Predictions of a model fitted to DFT for known or invented materials

At the ML-r2SCAN+rVV10 with HSE06 band edges level, a La atom occupying a Ba lattice site in barium tin sulfide (BaSnS2) in C2/c (under the most favorable growth conditions for the defect) (remark: further charges may be stable) shows a formation energy with the Fermi level at midgap of 0.28 eV. At the ML-r2SCAN with HSE06 band edges level, a Cu atom occupying a Zn lattice site in MgZn2Te3O12 in P4/m (under the most favorable growth conditions for the defect) (remark: further charges may be stable) shows a formation energy with the Fermi level at midgap of 0.32 eV. According to ML-r2SCAN+rVV10 with HSE06 band edges, a vacancy on the Sn sublattice in calcium silver tin sulfide (CaAg2SnS4) in I-42m (under the most favorable growth conditions for the defect) (remark: further charges may be stable) has a formation energy with the Fermi level at midgap of 2.51 eV. According to an ML model of the study of a defect (r2SCAN, against HSE06's band edges, with one trapped carrier's self-interaction removed), Fe on Al's site in Bi2Al2TeS5 in P31 (remark: further charges may be stable) has a defect formation energy E_f (EF at midgap, most favorable chemical potentials) of 0.39 eV. At the ML model of the study of a defect (r2SCAN, against HSE06's band edges) level, V on Nb's site in BiNbO4 in Pnna (remark: further charges may be stable) shows a defect formation energy E_f (EF at midgap, most favorable chemical potentials) of 0.17 eV. According to ML-r2SCAN+rVV10 with HSE06 band edges, an In-on-Bi antisite defect in strontium bismuth indium telluride (Sr2BiInTe5) in Cmc21 (under the most favorable growth conditions for the defect) (remark: further charges may be stable) has a formation energy with the Fermi level at midgap of 0.27 eV. According to ML-r2SCAN with HSE06 band edges, an Y-on-W antisite defect in yttrium tungsten oxide (Y2W2O9) in Pbcn (under the most favorable growth conditions for the defect) (remark: further charges may be stable) has a formation energy with the Fermi level at midgap of 4.04 eV. At the ML model of the study of a defect (r2SCAN, against HSE06's band edges) level, a H interstitial in gallium aluminum oxide (GaAl3O6) in Pc (remark: further charges may be stable) shows a defect formation energy E_f (EF at midgap, most favorable chemical potentials) of 1.39 eV. At the ML-r2SCAN with HSE06 band edges level, a vacancy on the Bi sublattice in bismuth gallium sulfide (Bi2Ga4S9) in P-3c1 (under the most favorable growth conditions for the defect) (remark: further charges may be stable) shows a formation energy with the Fermi level at midgap of 0.53 eV. According to an ML model of the study of a defect (r2SCAN+rVV10, against HSE06's band edges), Bi on Al's site in InAl3Sb4 in P-43m (remark: further charges may be stable) has a defect formation energy E_f (EF at midgap, most favorable chemical potentials) of 1.33 eV. At the ML-r2SCAN with HSE06 band edges level, N on O's site in Sr6Lu2Al4O15 in C2 (in the growth that favours it most) (remark: further charges may be stable) shows a formation energy with the Fermi level at midgap of 1.64 eV. At the ML-r2SCAN with HSE06 band edges level, a Pr atom occupying a Ca lattice site in calcium gallium oxide (CaGa2O4) in P21/c (under the most favorable growth conditions for the defect) (remark: further charges may be stable) shows a formation energy with the Fermi level at midgap of -1.06 eV.